tetragonal AlCr2O4 (No. 85) by ML-r²SCAN+U => conduction-band effective mass 2.54 m0
TiO2(001) (anatase type)/Cu(001) interface by ML-r²SCAN+rVV10 with HSE06 band edges => Schottky barrier Φn 0.16 eV
amorphous Si66Na18Mg16 oxide by ML-r²SCAN+rVV10 (remark: a learned potential made the glass) => energy of formation -2.90 eV per atom
tetragonal Mn6SiPo4 (No. 139) by ML-r²SCAN+rVV10 => enthalpy of formation -0.23 eV per atom
hexagonal Ca3Ni7Cu2 (No. 187) by ML-DFT (r2SCAN) => enthalpy of formation -0.09 eV per atom
Mg6As10RuPb3 (P42/m) by ML-hybrid DFT (HSE06) => estimated bandgap energy 0.57 eV
monoclinic PrLaHf2O7 (No. 4) by ML-DFT (r2SCAN) => shear modulus 85 GPa
Os3Ti gate on amorphous HfO2 by ML-DFT (r2SCAN) (remark: a learned potential made the glass) => unrelaxed W_sep 3.09 J m-2
triclinic Mo2CuZn9 (No. 2) by ML-DFT (r2SCAN) => estimated bandgap energy 0.00 eV
ZnBiTe2F (Pmn21), (010) surface by ML-r²SCAN+rVV10 => E_vac − E_VBM 5.48 eV
tetragonal NaInGe (001) (No. 129) by ML-RPBE => ΔE_N (RPBE) 1.34 eV
Rb4PdAs2Se8 (P-1) by ML-r²SCAN+rVV10 => mh* 3.7 m0
tetragonal magnesium orthostannate (Mg2SnO4) (No. 139), temperature: 300 K by ML-DFT (r2SCAN) => κL (isotopically pure) 11.7 W m-1 K-1
monoclinic Pb3Ga4Al6GeO20 (No. 12) by ML-DFT (r2SCAN) => conduction-band effective mass 0.76 m0
rhombohedral YFe2B (No. 146) by ML-DD-r²SCANH with spin-orbit coupling => estimated bandgap energy 0.83 eV
a-Ga0.21Ge0.09Se0.06S0.64 by ML-r²SCAN+rVV10 (remark: a learned potential made the glass) => energy of formation -0.37 eV per atom
a-Ge0.28Se0.63S0.09 by ML-r²SCAN+rVV10 (remark: a learned potential made the glass) => energy of formation -0.17 eV per atom
Sr2Ag3ZnSn4 (P-4m2) by ML-DFT (r2SCAN) => plasma frequency 4.82 eV
amorphous Ti0.9Si0.1O2/GaN interface by ML-r²SCAN with hybrid band edges (remark: a learned potential made the glass; this method failed a lab check) => conduction band discontinuity (barrier for electrons) 0.78 eV
La3In on AlGaSb2(001) by ML-r²SCAN with HSE06 band edges (remark: this method failed a lab check) => Schottky barrier Φn 0.05 eV
tetragonal PtTi2O6 (110) (No. 136) by ML-DFT (r2SCAN) => specific surface energy 1.13 J m-2
monoclinic Y8LaSn8F2 (No. 12) by ML-r²SCAN+rVV10 => bulk modulus 70 GPa
orthorhombic WFeSb (100) (No. 62) by ML-DFT (r2SCAN) => specific surface energy 0.69 J m-2
a-Zr0.47Al0.39Y0.14O1.735 by ML-r²SCAN+rVV10 (remark: a learned potential made the glass) => energy of formation -3.54 eV per atom